Estimates from a network trained on simulations for materials that may not exist:

ML-HSE06 run on Ge₅Si₁₁ (space group No. 8), aluminum incorporated on the germanium sublattice (remark: further charges may be stable) finished: (1-/0) thermodynamic transition level above the valence band edge = 0.0 eV
ML-r2SCAN+rVV10 run on amorphous indium germanium zirconium oxide (In₀.₆₆Ge₀.₂₉Zr₀.₀₅O₁.₆₇) (remark: a learned potential made the glass) finished: ΔE_form = -1.9 eV atom⁻¹
ML-r²SCAN run on La₂O₃(0 0 1) slab (space group No. 11) finished: surface energy per unit area = 0.7 J m⁻²
ML-r2SCAN with HSE06 band edges run on CaBrF (space group No. 129), bromine self-interstitial (remark: further charges may be stable) finished: (1-/0) thermodynamic transition level above the valence band edge = 2.5 eV
ML-HSE06 run on Y2Si2O7 (space group P21/c), Eu on Y's site (remark: further charges may be stable) finished: (0/1+) thermodynamic transition level above the valence band edge = 0.5 eV
ML-HSE06 with spin–orbit coupling run on interface of GaAs₀.₇₅P₀.₂₅ with GaSb (substrate: InP(001)) (remark: this method failed a lab check) finished: hole barrier from GaAs₀.₇₅P₀.₂₅ into GaSb = -0.7 eV
ML-r²SCAN run on Ca₂HfZrN₄ (space group No. 10), 300 K finished: lattice thermal conductivity κl in the absence of isotopic disorder = 10 W/m·K
ML-r2SCAN+rVV10 run on a-(Ga₀.₆₂La₀.₃₈)₂O₃ (remark: a learned potential made the glass) finished: density ρ = 5.6 g/cm³
ML-r²SCAN run on HfNi₃P₂ (space group No. 12) finished: enthalpy of formation = -0.9 eV atom⁻¹
ML-r²SCAN run on RePt (space group R-3m), (0001) surface finished: vacuum work function = 5.2 eV
ML-r2SCAN+rVV10 run on C₆H₁₄N₂ (space group No. 14) finished: CBM effective mass = 1.5 m_0
ML-r²SCAN run on RaLa₂CoS₅(1 0 1) slab (space group No. 140) finished: surface energy per unit area = 0.7 J m⁻²